ML estimates (not first-principles results)

[ML-r²SCAN with HSE06 band edges] Ba3ZrO5 in P-4n2, S on O's site (remark: further charges may be stable): transition level above valence band (0/-1) = 4.2 eV
[ML-HSE06] SrS3 in P-421m, tetragonal, Ge_S (remark: further charges may be stable): transition level above valence band (0/-1) = 1.8 eV
[ML-r²SCAN+rVV10 with HSE06 band edges] Cd3BeSe4 in P-43m, cubic, Cd_Se (remark: further charges may be stable): transition level above valence band (0/-1) = 2.2 eV
[ML-DD-RSH-CAM] Y3AlO6 in Cmc21, Mg on Al's site (remark: further charges may be stable): transition level above valence band (0/-1) = 1.9 eV
[ML-HSE06] In3KO4 in P63, hexagonal, Mg_In (remark: further charges may be stable): transition level above valence band (0/-1) = 0.8 eV
[ML-HSE06] Ba3AsF3 in P21/m, S on F's site (remark: further charges may be stable): transition level above valence band (0/-1) = 0.3 eV
[ML-r²SCAN+rVV10 with HSE06 band edges] BiScTe3 in R3m, N on Te's site (remark: further charges may be stable): transition level above valence band (0/-1) = 0.0 eV
[ML-r²SCAN with HSE06 band edges] Sr2Y2O5 in Cmcm, Sr vacancy (remark: further charges may be stable): transition level above valence band (0/-1) = 0.9 eV
[ML-r²SCAN+rVV10 with HSE06 band edges] PtS2 in R-3m, F on S's site (remark: further charges may be stable): transition level above valence band (0/-1) = 1.7 eV
[ML-HSE06] BaCo2Ti2O8 in C2/c, monoclinic, Co_Ti (remark: further charges may be stable): transition level above valence band (0/-1) = 1.1 eV
[ML-HSE06] Mg4Ta2O9 in P21/c, Ta vacancy (remark: further charges may be stable): transition level above valence band (0/-1) = 2.1 eV
[ML-r²SCAN+rVV10 with HSE06 band edges] MgBeS2 in Pca21, orthorhombic, Li_Be (remark: further charges may be stable): transition level above valence band (0/-1) = 1.0 eV
[ML-r²SCAN with HSE06 band edges] Ga4TiO8 in C2/m, monoclinic, C_O (remark: further charges may be stable): transition level above valence band (0/-1) = 2.7 eV
[ML-r²SCAN with HSE06 band edges] Be3WN4 in Pmn21, orthorhombic, Li_Be (remark: further charges may be stable): transition level above valence band (0/-1) = 0.5 eV
[ML-HSE06] S in P3121, trigonal, N_S (remark: further charges may be stable): transition level above valence band (0/-1) = 1.3 eV
[ML-r²SCAN with HSE06 band edges] Ba3Mg3SiO8 in P21/c, monoclinic, N_O (remark: further charges may be stable): transition level above valence band (0/-1) = 2.4 eV